Estimates for ideal, clean interfaces

* Cd(0001) [P6<sub>3</sub>/mmc]/HfO<sub>2</sub>(110) [Fm-3m] stack: ML-predicted r2SCAN+rVV10 (remark: this method failed a lab check: work of separation) work of separation 0.7 J/m²
* YH<sub>2</sub>(110) [Fm-3m]/Co(111) [Fm-3m] stack: ML-predicted r2SCAN+rVV10 work of separation 2.1 J/m²
* Be(0001) [P6<sub>3</sub>/mmc]/Ag<sub>3</sub>PS<sub>4</sub>(010) [Pmn2<sub>1</sub>] stack: ML-predicted r2SCAN+rVV10 (remark: this method failed a lab check: work of separation) work of separation 0.9 J/m²
* Pd<sub>7</sub>Se<sub>4</sub>(010) [P2<sub>1</sub>2<sub>1</sub>2]/Cu<sub>3</sub>Ge(100) [Pmmn] stack: ML-predicted r2SCAN+rVV10 work of separation 2.2 J/m²
* VTc(110) [Pm-3m]/ZrGe<sub>2</sub>(021) [Cmcm] stack: ML-predicted r2SCAN+rVV10 work of separation 3.5 J/m²
* Pm-3m ScAl3(110) on Fm-3m Li2Te(111): ML-predicted r2SCAN+rVV10 (remark: this method failed a lab check: work of separation) work of separation 0.7 J/m²
* AlSb(110) [F-43m]/GdGaO<sub>3</sub>(001) [Pnma] stack: ML-predicted r2SCAN+rVV10 work of separation 1.2 J/m²
* DyH<sub>2</sub>(111) [Fm-3m]/PdS(101) [P4<sub>2</sub>/m] stack: ML-predicted r2SCAN+rVV10 (remark: this method failed a lab check: work of separation) work of separation 2.1 J/m²
* PdS<sub>2</sub>(001) [Pbca]/KMgF<sub>3</sub>(100) [Pm-3m] stack: ML-predicted r2SCAN+rVV10 work of separation 0.5 J/m²
* Pnma PtSi(100) on I4/mcm Ta2B(001): ML-predicted r2SCAN+rVV10 work of separation 4.2 J/m²
* Ti<sub>6</sub>O(10-10) [P-31c]/Re(10-10) [P6<sub>3</sub>/mmc] stack: ML-predicted r2SCAN+rVV10 work of separation 5.1 J/m²
* ScRh<sub>3</sub>(110) [Pm-3m]/CaF<sub>2</sub>(110) [Fm-3m] stack: ML-predicted r2SCAN+rVV10 (remark: this method failed a lab check: work of separation) work of separation 1.3 J/m²